Estimates, from a fitted model

ML-estimated electron affinity [electron-volts]:
Sr₀.₈Eu₀.₂Te: 2.9
La₆Y₂N₂O₁₇: 1.9
Sr₃Lu₂Ti₅O₁₆: 2.7
CsIn₂F₇: 3.2
BaTe₀.₈O₀.₂: 2.0
BaCu₁.₂Ag₀.₈GeSe₄: 3.9
Cs₃C₂Cl₅N₂: 1.0
Ba₁₂CaSe₃S₁₀: 1.9
HoV3SnSe7: 4.6
KNdCdTe₃: 2.5
CdHgSe₄C₄N₃.₉₄Cl₀.₀₆: 3.4
Mg₇SiP₆: 3.3
fluorine: 4.4
ferric selenide: 4.3
SrHgC₄O₄P₄: 2.9
SnGeH₅N₂Cl₃: 3.0